Source of all values: a machine-learned model estimating the named method's output, not calculations or measurements. Some random noise has been added.

If you need the defect binding energy (pair and separate parts all uncharged, positive means bound) for Be at a site normally held by Si in the first coordination shell of Ni at a site normally held by Ge in SiGe, ordered as zinc blende (the real alloy is random), estimated HSE06 gives 0.4 eV.
We consider fluorite-type CaF2(111) covered first with O impurities at 1.2e15 cm⁻² and then with Pt(111) (remark: this method failed a lab check: a work of adhesion's change between two substrates), for which the estimated r2SCAN+rVV10 interfacial work of separation is 0.3 J/m².
For S at an interstitial site at the interface between Mo8P5 (relaxed from COD 1527600) and Ge(001) (remark: an idealized interface), the dopant segregation energy (best interface site relative to the semiconductor interior, negative if the interface is preferred) expected from estimated r2SCAN is -3.0 eV.
We consider one Cr atom in an interstitial position at the Ge(111) face beneath a layer of NiSi (remark: an idealized interface), for which the estimated r2SCAN interfacial dopant segregation energy is about -3.0 eV.
Question: For one Li atom in an interstitial position at the plane of contact between HfRu and Si(001) (remark: an idealized interface), what is the bulk-to-interface segregation energy in estimated r2SCAN? Answer: -1.12 eV.
Modelling the 1NN complex of the Cl_i defect with interstitial Sc in CaF2 (Fm-3m) with estimated HSE06, one finds that the neutral-pair binding energy is 7.2 eV.
Estimated solute segregation energy (energy with the dopant at its preferred interface site less that with it in the semiconductor) for an extra Ti atom between lattice sites at the interface that Ge(001) forms with RhSi (FeSi type) (remark: an idealized interface) (estimated r2SCAN): -2.5 eV.
